Properties predicted by machine learning for materials that may not exist (not first-principles results).

WB in contact with Si (110) by ML-r²SCAN -> interface energy 1.5 J/m²
Ta5ScO14 in C2 by ML-r²SCAN -> electronic permittivity 5.1
amorphous Cu70Cr30 oxide by ML-r2SCAN+rVV10 (remark: a learned potential made the glass) -> density 5.2 g/cm³
Pnma TiSi (210) on P42/mnm MoO2 (001) by ML-r2SCAN+rVV10 (remark: this method failed a lab check) -> work of separation 2.4 J/m²